All results below come from a machine-learned surrogate that estimates what the named method would give; none is a calculation or measurement. Some random noise has been added.

The table lists the estimated r2SCAN relaxed film-substrate work of separation for B-ended aluminium diboride-type ZrB2(0001) covered first with O at 10.3 atoms per nm² and then with Pb(111) (remark: not checked against measurements) as 0.03 J/m2.
Estimated r2SCAN interfacial work of separation (both surfaces relaxed, impurity retained by the one that binds it more strongly) for the interface between Mo(110) and rock salt-type NaCl(110) containing 9.1 atoms/nm² of B (remark: not checked against measurements): 0.5 J/m2.
The relaxed work of separation obtained with estimated r2SCAN for a layer of RuAl(110) on a substrate of CaF2(110) (fluorite structure) with 10.8 atoms of Cl per square nanometre sandwiched between them (remark: not checked against measurements) is 0.09 J/m².
Note on a layer of Ni(001) on a substrate of PtCoO2(01-12) (delafossite structure) with S at 3.6 atoms per nm² sandwiched between them (remark: this method has passed no lab check, and failed one on pairs that react): relaxed film-substrate work of separation with estimated r2SCAN+rVV10 is 1.6 J/m².
This section concerns Sb(0001) on TaN-ended Ta2N(-12-11) (ε-Fe2N structure) with 12.7 atoms/nm² of H trapped beneath the film (remark: this method has passed no lab check, and failed one on pairs that react), whose relaxed separation energy per unit area in estimated r2SCAN+rVV10 is 0.6 J/m2.
Density functional theory with estimated r2SCAN puts the film-substrate work of separation (including relaxation, with the impurity remaining on the surface where it is more stable) for an overlayer of Pt(001) on IrO2(110) (rutile structure) with a sheet density of 8.0e14 H atoms per cm² at the buried interface (remark: not checked against measurements) at 0.57 J/m2.
For reference, the estimated r2SCAN relaxed work of separation for the RuAl(110)/ζ-Fe2N-type W2C(111) boundary decorated with a sheet density of 1.0e15 C atoms per cm² (remark: not checked against measurements) is about 3.4 J/m².
Note on a film of Pd(111) on La2O3(0001) (A-type sesquioxide structure) with 1/4 ML of Mg at the interface (remark: not checked against measurements): relaxed work of adhesion with estimated r2SCAN is 1.3 J/m2.
Estimated r2SCAN+rVV10 puts the separation energy per unit area (after relaxation, impurity kept on the side that minimizes the energy) for In(101) deposited over H at a coverage of 1.29 ML on V-ended aluminium diboride-type VB2(0001) (remark: this method has passed no lab check, and failed one on pairs that react) at 0.92 J/m2.
In the case of Cr(110) in contact with VSi-ended A15-type V3Si(001) across an interface containing 1.2e15 atoms/cm² of Si (remark: not checked against measurements), the relaxed work of separation (cost per unit area of detaching the film, with the impurity on the more favourable face) from estimated r2SCAN is 2.9 J/m2.
